Estimates for ideal, clean interfaces

Cmcm TaB(010) on P4/nmm NdOCl(001) | ML-r2SCAN+rVV10 (remark: this method failed a lab check: work of separation) | work per unit area to separate the interface into two free surfaces: 1 J/m²
YSi(010) [Cmcm]/Nb₃Ge(100) [Pm-3n] stack | ML-r2SCAN+rVV10 | work per unit area to separate the interface into two free surfaces: 2.54 J/m²